Surrogate-model predictions

wurtzite GaN, lutetium-copper pair (Lu_{Ga}–Cuᵢ) by ML-estimated HSE06 (remark: shallow levels aren't counted) → E_CBM - E(+2/+1) 2.6 eV
beta-Ga2O3 [C2/m], W on Ga's site next to interstitial Ga by ML-estimated HSE06 (remark: shallow levels aren't counted) → E_CBM - E(+3/+1) 0.72 eV
rhombohedral perovskite LaAlO₃, germanium-germanium pair (GeLa–GeLa) by estimated HSE06 (remark: shallow levels aren't counted) → E_CBM - E(-2/-4) 0.37 eV
α-quartz SiO2 [P3221], C on O's site next to Ca on Si's site by surrogate HSE06 (remark: shallow levels aren't counted) → E_CBM - E(0/-1) 3.18 eV
zinc-blende GaAs [F4̄3m], arsenic-antimony pair (AsGa–SbGa) by estimated HSE06 (remark: shallow levels aren't counted) → E_CBM - E(+3/+2) 1.2 eV
4H-SiC [P63mc], Bi on C's site next to S on C's site by ML-estimated HSE06 (remark: shallow levels aren't counted) → E_CBM - E(0/-1) 0.17 eV
α-Al2O3 [R-3c], Ag on Al's site next to interstitial C by surrogate HSE06 (remark: shallow levels aren't counted) → E_CBM - E(-3/-4) 1.97 eV
monoclinic ZrO2 [P21/c], P on O's site next to a vacancy of O by ML-estimated HSE06 (remark: shallow levels aren't counted) → E_CBM - E(+8/+7) 5.21 eV
monoclinic HfO₂ [P2₁/c], magnesium-silicon pair (MgHf–SiO) by estimated HSE06 (remark: shallow levels aren't counted) → E_CBM - E(+4/+2) 3.38 eV